Machine-learning estimates, not calculations

{"formula": "HfB₁₂(111)/AcCl₃(101̄0)", "xc": "ML-predicted r2SCAN+rVV10", "remark": "this method failed a lab check: work of separation", "work of separation per unit area [J/m²]": 0.49}
{"formula": "CuGaSe₂(103)/La₂O₂Se(011̄1)", "xc": "ML-predicted r2SCAN+rVV10", "work of separation per unit area [J/m²]": 0.57}
{"formula": "AgScSe₂(0001)/Ge(100)", "xc": "ML-predicted r2SCAN+rVV10", "work of separation per unit area [J/m²]": 1.32}
{"formula": "Pd₄S(001)/CdO(100)", "xc": "ML-predicted r2SCAN+rVV10", "remark": "this method failed a lab check: work of separation", "work of separation per unit area [J/m²]": 1.64}
{"formula": "P42/mnm TaO2(100) on C2/c Cu6Sn5(100)", "xc": "ML-predicted r2SCAN+rVV10", "work of separation per unit area [J/m²]": 0.62}
{"formula": "KO(111)/Na₃Sb(0001)", "xc": "ML-predicted r2SCAN+rVV10", "work of separation per unit area [J/m²]": 0.47}
{"formula": "Pt(110)/Hf(101̄1)", "xc": "ML-predicted r2SCAN+rVV10", "work of separation per unit area [J/m²]": 6.37}
{"formula": "SrSiO₃(101̄)/PbS(111)", "xc": "ML-predicted r2SCAN+rVV10", "work of separation per unit area [J/m²]": 0.43}
{"formula": "FeAl₆(111)/YbPd(110)", "xc": "ML-predicted r2SCAN+rVV10", "work of separation per unit area [J/m²]": 2.52}
{"formula": "CoSi(111)/CuAl₂(110)", "xc": "ML-predicted r2SCAN+rVV10", "work of separation per unit area [J/m²]": 3.54}
{"formula": "NbGe₂(0001)/Ta(110)", "xc": "ML-predicted r2SCAN+rVV10", "work of separation per unit area [J/m²]": 4.43}
{"formula": "CuAu(101)/Au(111)", "xc": "ML-predicted r2SCAN+rVV10", "work of separation per unit area [J/m²]": 2.48}